Surrogate-model predictions

P63/mcm Ti5Si3(10-11) on P21/m HfSe3(001)
functional: ML-predicted r²SCAN+rVV10
remark: this method failed a lab check: work of separation
work per unit area to separate the interface into two free surfaces: 2.7 J m⁻²

fcc Pd(111) on a hexagonal Ti(10-10) substrate
functional: ML-predicted r²SCAN+rVV10
work per unit area to separate the interface into two free surfaces: 5.5 J m⁻²